Calculated results with some random noise added

monoclinic Ga₂O₃, Hᵢ–C_O complex by approximate HSE06 → binding energy (positive if they attract) (C_O(0) + H_i(+1) → C_O–H_i(+1)) 0.28 eV
alpha-Al2O3 (R-3c), Cl on O's site next to Hf on Al's site by approximate HSE06 (remark: the host may rearrange around Cl_O–Hf_Al(-2); the host may rearrange around Cl_O(-1)) → binding energy (positive if they attract) (Cl_O(-1) + Hf_Al(-1) → Cl_O–Hf_Al(-2)) 1.7 eV
hexagonal La₂O₃ (P-3m1, trigonal), Zr_La–Sr_La complex by approximate HSE06 → binding energy (positive if they attract) (Sr_La(-1) + Zr_La(-1) → Sr_La–Zr_La(-2)) 0.12 eV
monoclinic ZrO₂ (P2₁/c, monoclinic), Hᵢ–V_Zr complex by approximate HSE06 (remark: v_Zr can rearrange into a lower defect) → binding energy (positive if they attract) (v_Zr(-4) + H_i(+1) → v_Zr–H_i(-3)) 2.15 eV
HfZrO4 (Pc), C on O's site next to La on Hf's site, an ordered alloy by approximate HSE06 (remark: the host may rearrange around C_O–La_Hf(+5); C_O–La_Hf(+5) may not be converged; the host may rearrange around C_O(+6); C_O(+6) may not be converged) → binding energy (positive if they attract) (C_O(+6) + La_Hf(-1) → C_O–La_Hf(+5)) 1.69 eV
monoclinic HfO2 (P21/c), Sn on Hf's site next to interstitial Cu by approximate HSE06 → binding energy (positive if they attract) (Sn_Hf(-2) + Cu_i(+1) → Sn_Hf–Cu_i(-1)) 1.06 eV
2H-WS2 (P63/mmc), C on S's site next to interstitial H by approximate HSE06 → binding energy (positive if they attract) (Fermi level at the conduction band's bottom) 3.39 eV
c-Si, Nᵢ–Bi_Si complex by approximate HSE06 → binding energy (positive if they attract) (Bi_Si(+1) + N_i(+1) → Bi_Si–N_i(+2)) 0.16 eV